Estimates for ideal, clean interfaces

With ML-predicted r2SCAN+rVV10, we obtain for C2221 Y3TaO7(010) on Fm-3m KF(100) a work of separation of 0.61 J/m².
Calculations on an A15 W(111)/orthorhombic Ag3Sn(100) stack with ML-predicted r2SCAN+rVV10 yield a work of separation of 3.28 J/m².